Pb6GdO7Br (space group Cmcm) was studied in ML-r²SCAN+rVV10 shifted to the HSE06 gap, where its Δn at 589 nm equals 0.045.